Machine-learning estimates, not calculations

formula, theory, remark, result
Cmcm Hf3AlN(010) on P-3m1 La2O3(0001), ML-estimated r²SCAN+rVV10, this method failed a lab check: work of separation, interface separation energy 2.04 J m-2
cubic RbF(100) with a cubic TiIr3(111) overlayer, ML-estimated r²SCAN+rVV10, this method failed a lab check: work of separation, interface separation energy 0.6 J m-2
cubic ScS(100) with an orthorhombic NiB(110) overlayer, ML-estimated r²SCAN+rVV10, -, interface separation energy 2.11 J m-2
orthorhombic Ca2Si(011) with an orthorhombic NiSi(111) overlayer, ML-estimated r²SCAN+rVV10, this method failed a lab check: work of separation, interface separation energy 2.19 J m-2
hexagonal BaAgSb(10-10) with a rhombohedral KLaTe2(10-14) overlayer, ML-estimated r²SCAN+rVV10, -, interface separation energy 0.7 J m-2
Be(0001)/rhombohedral perovskite-structured LaAlO3(10−14) interface, ML-estimated r²SCAN+rVV10, this method failed a lab check: a work of adhesion's change between two substrates, work of interfacial separation per unit area 1.26 J m-2
tetragonal AgInTe2(001) with a tetragonal Zr2Ni(110) overlayer, ML-estimated r²SCAN+rVV10, this method failed a lab check: work of separation, interface separation energy 2.79 J m-2
I41md NbP(001) on P6322 Ni3N(0001), ML-estimated r²SCAN+rVV10, -, interface separation energy 4.77 J m-2
SnSe(100) [Pnma] with a hexagonal CaAgAs(10-10) overlayer, ML-estimated r²SCAN+rVV10, -, interface separation energy 0.96 J m-2
cubic ScPdSb(110) with a tetragonal MgSb2O6(100) overlayer, ML-estimated r²SCAN+rVV10, -, interface separation energy 2.74 J m-2
tetragonal BaMoO4(112) with a rhombohedral NaNO3(10-14) overlayer, ML-estimated r²SCAN+rVV10, -, interface separation energy 0.51 J m-2
Ni(001)/Ru-terminated caesium chloride-structured RuSi(111) interface, ML-estimated r²SCAN+rVV10, "this method has passed no lab check, and failed one on pairs that react", work of interfacial separation per unit area 3.92 J m-2